Every entry in this file is a machine-learned estimate of what the listed functional would return, not a calculated or measured result. Some random noise has been added.

The ML-predicted r²SCAN result for the relaxed adhesion energy (work per area to split the interface, minimized over which surface keeps the impurity) of the NiAl(110)/Ti₂N(110) stack with chlorine at 1.6 atoms per nm² between the layers (remark: not checked against measurements) is 1.28 J/m2.
Question: For Pd(001) bonded to InTaO₄(1̄11) with hydrogen at 8.4 atoms per nm² in between (remark: this method failed a lab check: a work of adhesion's change between two substrates), what is the relaxed work of separation (cost per unit area of detaching the film, with the impurity on the more favourable face) in ML-predicted r²SCAN+rVV10? Answer: 0.9 J/m2.
Applied to a film of Pd(001) on TiN(001) with sulfur at a coverage of 2/3 ML at the interface (remark: this method has passed no lab check, and failed one on pairs that react), ML-predicted r²SCAN+rVV10 gives the interfacial work of separation as about 1.4 J/m2.
Q: What is the ML-predicted r²SCAN+rVV10 film-substrate work of separation (including relaxation, with the impurity remaining on the surface where it is more stable) for a layer of Pt(001) on a substrate of baddeleyite-structured HfO₂(1̄11) with 4.6 boron atoms per square nanometre sandwiched between them (remark: this method failed a lab check: a work of adhesion's change between two substrates)? A: about 1.8 J/m2.
If you need the separation energy per unit area (after relaxation, impurity kept on the side that minimizes the energy) for IrSi(011) coated with Au(001), with an amount of carbon equivalent to 1/4 ML at the boundary (remark: not checked against measurements), ML-predicted r²SCAN gives 1.7 J/m2.
For a system consisting of Rh(001) bonded to AlF₃(101̄0) with an amount of chlorine equivalent to 0.94 ML in between (remark: this method failed a lab check: a work of adhesion's change between two substrates), the ML-predicted r²SCAN+rVV10 relaxed film-substrate work of separation is 0.36 J/m2.
Note on an interface holding 0.43 ML of nitrogen between Cr(110) and B-terminated ScB₂(112̄1) (remark: this method has passed no lab check, and failed one on pairs that react): relaxed separation energy per unit area with ML-predicted r²SCAN+rVV10 is 3.86 J/m2.
System: Ir(111) in contact with CaWO₄(001) across an interface containing 13.5 atoms of chlorine per square nanometre (remark: this method failed a lab check: a work of adhesion's change between two substrates); functional: ML-predicted r²SCAN+rVV10; work of separation (relaxed separated slabs minus the joined interface, per unit area, with the impurity on its preferred side): 0.3 J/m2.
Based on ML-predicted r²SCAN, the work of separation after relaxation for the Ni(001)/SrF₂(111) boundary decorated with an amount of sulfur equivalent to 3/4 ML (remark: not checked against measurements) is estimated at 0.1 J/m2.
Note on Ta(110) bonded to Ti-terminated Ti₂AlN(0001) with oxygen impurities at 6.5e14 cm⁻² in between (remark: this method has passed no lab check, and failed one on pairs that react): film-substrate work of separation (including relaxation, with the impurity remaining on the surface where it is more stable) with ML-predicted r²SCAN+rVV10 is about 3.8 J/m2.
